{"compound": "Ir4Ga5Mg4La5Ca2", "space_group": "Cmcm, No. 63", "method": "ML-r2SCAN meta-GGA", "elastic constant (C66) [GPa]": 34}
{"compound": "Ti2Sc4C5", "space_group": "C2/m, No. 12", "method": "ML-r2SCAN meta-GGA", "elastic constant (C66) [GPa]": 105}
{"compound": "Sn2In2V2Ta", "space_group": "P4mm, No. 99", "method": "ML-r2SCAN meta-GGA", "elastic constant (C66) [GPa]": 59}
{"compound": "BH21C14O4", "space_group": "P2_1/c, No. 14", "method": "ML-r2SCAN meta-GGA", "elastic constant (C66) [GPa]": 7}